These calculated values have been blurred a little, so none is exact

approximate HSE06 run on h-BN [P63/mmc], C on N's site next to Mg on B's site (remark: C_N–Mg_B(-1) has rearranged away from the named sites; C_N–Mg_B(-2) has rearranged away from the named sites) finished: trap level Et − Ev (−/2−) = 3.08 eV